Values estimated by a neural network for materials that may not exist (not simulated directly):

We ran ML-r2SCAN+rVV10 on RbKCa2As2 [P4mm] and found that its direction-averaged phonon thermal conductivity of the isotopically pure crystal at 300 K from the Boltzmann transport equation with r2SCAN is 1.50 W m⁻¹ K⁻¹. We ran ML-r2SCAN with HSE06 band edges on the Sc3CoC4/GaN(0001) contact (remark: this method failed a lab check) and found that its n-type Schottky barrier height is 0.71 eV. We ran an ML model of a learned potential on a-Sb0.16Se0.84 and found that its dens. is 4.61 g/cm^3. When AgAu5Zn2 [Pbam] is calculated with ML-DFT (r2SCAN), the plasma frequency is 7.31 eV. When InAs0.6875P0.3125/AlAs0.1875Sb0.8125 on In0.5Al0.5As(110) is calculated with ML-HSE06+SOC (remark: this method failed a lab check), the conduction-band edge of the second layer above that of the first layer is 0.70 eV. When a-In0.24Sb0.02Te0.63S0.11 is calculated with ML-r2SCAN+rVV10 (remark: a learned potential made the glass), the dens. is 5.58 g/cm^3. We ran ML-hybrid DFT (HSE06) on a F dopant on an O site in Ca6HfO8 [Fm-3m] (remark: further charges may be stable) and found that its (+1/0) level relative to the valence band maximum is 5.58 eV. We ran ML-r2SCAN with HSE06 band edges on Pd on Si's site in GeSiS4 [I-4] (remark: further charges may be stable) and found that its (0/−1) level relative to the valence band maximum is 1.75 eV. When AlAs/In0.0625Al0.4375Ga0.5As0.8125P0.1875 on GaAs(110) is calculated with ML-HSE06+SOC (remark: this method failed a lab check), the valence-band edge of the first layer above that of the second layer is -0.26 eV. We ran ML-DFT (r2SCAN) on N4WZn3 [Pmn21] and found that its shear modulus is 68 GPa. When the a-SiO2/a-HfO2 heterostructure with a ternary oxide interlayer of 50 cation% Gd and 50 cation% Mg at a cation sheet density of 10.9×10¹⁴ cm⁻² is calculated with ML-DFT (r2SCAN) (remark: a learned potential made the glass; this method failed a lab check; the HfO2 is largely crystalline), the ΔVt is -0.408 V. We ran ML-hybrid DFT (HSE06) on As on B's site in KBH4 [P42/nmc] (remark: further charges may be stable) and found that its (+1/0) level relative to the valence band maximum is 3.68 eV.